compound  symmetry  system  functional  remark  result
monoclinic Nb<sub>2</sub>Se (100)/cubic CdTe (110) junction  -  -  ML-r2SCAN+rVV10  -  interface dipole Δ -0.38 eV
CsP<sub>4</sub>N<sub>7</sub>  #15  temperature: 300 K  ML-r2SCAN  -  50% thermal conductivity accumulation frequency 78.3 cm^-1
Ti<sub>3</sub>GeW  #63  -  ML-r2SCAN  -  imaginary part of the interband dielectric function at 1.25 eV 32.9
SrSc<sub>14</sub>Mn<sub>8</sub>Cr<sub>2</sub>Cd<sub>7</sub>O<sub>48</sub>  #146  -  ML-r2SCAN+U  -  maximum magnetic moment on an individual atom 3.21 μ_B
amorphous In<sub>0.52</sub>Si<sub>0.22</sub>Zn<sub>0.18</sub>Ga<sub>0.08</sub>O<sub>x</sub>  -  -  ML-r2SCAN+rVV10  a learned potential made the glass  bond length averaged over all bonds 2.015 Å
LiNbF<sub>6</sub>  #148  -  ML-r2SCAN  -  m<sub>h</sub>* (ab plane) 14.8 m_0
cubic GaN (110)/orthorhombic GeSe (001) junction  -  -  ML-r2SCAN+rVV10  -  interface dipole Δ 0.16 eV
P21/c As2Se3(010) on Pna21 MgSiN2(010)  -  -  ML-r2SCAN+rVV10  -  minimum interfacial distance 2.09 Å